- hexagonal Au₃Sc₂Zr₃ (P6₃/mcm, #193): ML-DFT-r2SCAN density 9.7 g/cc
- tetragonal AlCoMg₃₀O₃₂ (P4/mmm, #123): ML-r2SCAN+U density 3.65 g/cc
- rhombohedral NiPd₃Sr (R3m, #160): ML-DFT-r2SCAN density 8.64 g/cc
- trigonal InO₆PuSr (P-31c, #163): ML-DFT-r2SCAN density 6.46 g/cc